About these data: all values are estimated by a machine-learned model of the named method and are neither calculated nor measured. Some random noise has been added.

Within the surrogate HSE06 approximation, the interstitial trapping energy (energy before capture minus energy after, neutral charge states throughout) for diamond cubic silicon (No. 227) containing the Cu interstitial attached to a dopant-vacancy complex of composition Zn4V takes the value 2.0 eV.
What does surrogate r²SCAN give for the relaxed adhesion energy (work per area to split the interface, minimized over which surface keeps the impurity) of Ag(111) bonded to MoB(112) (α-MoB structure) with F impurities at 3.5e14 cm⁻² in between (remark: not checked against measurements)? 1.0 J/m2.
The surrogate HSE06 result for the binding energy (positive if they attract) (between neutral defects) of the (v$_{\mathrm{In}}$–Sc$_{\mathrm{i}}$) defect complex in CuAu-type GaInAs$_{2}$ (ordered alloy phase) is about 3.4 eV.
Evaluating the trapping energy (energy released when the neutral cluster binds one more neutral interstitial) for the complex formed when a single F interstitial joins a complex of one vacancy and three C on adjoining lattice sites in diamond cubic Si with surrogate HSE06 gives 3.2 eV.
For substitutional Al at the Si(001) face beneath a layer of Ga2O3 (remark: an idealized interface; a learned potential made the glass), the segregation energy (final minus initial energy as the dopant leaves the semiconductor interior for the best interface site) expected from surrogate r²SCAN is about -0.47 eV.
The surrogate HSE06 value of the pair binding energy (neutral defects, > 0 is attractive) for Bi on Si's site next to interstitial Cu in zinc-blende SiGe (F-43m, an ordered alloy) is about 0.02 eV.
Turning to a complex of one vacancy and three Te and one Al on adjoining lattice sites in diamond cubic Si (Fd-3m) (remark: all defects neutral), the surrogate HSE06 total vacancy-dopant binding energy amounts to 9.3 eV.
The table lists the surrogate HSE06 binding energy (positive if they attract) (between neutral defects) for the complex formed by a Co-on-W substitution and Ti in an interstitial position in 2H-WSe$_{2}$ as 3.4 eV.
If you need the segregation energy per atom (most stable interface position minus a position inside the semiconductor) for Be on a host lattice site located at the SiGe(001)/Hf5Ge3 boundary (remark: an idealized interface), surrogate r²SCAN gives -1.9 eV.
For interstitial Al at the boundary between SiGe(001) and a film of Ca5Ge3 (remark: an idealized interface), the surrogate r²SCAN segregation energy (dopant energy at the best interface site minus that inside the semiconductor) is about -1.6 eV.
The entry for a single SiSe3V defect in Ge records the surrogate HSE06 full dissociation energy (cost of separating the cluster into a vacancy and individual dopants, all neutral) as 6.5 eV.
Question: For RuO2 on SiGe(110) with an interstitial Ni atom at the interface (remark: an idealized interface), what is the bulk-to-interface segregation energy in surrogate r²SCAN? Answer: -1.5 eV.
Estimated pairing energy (positive means attraction) for neutral defects for a Mg-for-Ge substitution neighboring a S interstitial defect in zinc blende SiGe (an ordered alloy) (surrogate HSE06): 1.88 eV.
Question: For As on O's site next to Fe on Si's site in α-quartz SiO2 (P3221), what is the binding energy (positive if they attract) (between neutral defects) in surrogate HSE06? Answer: 2.63 eV.
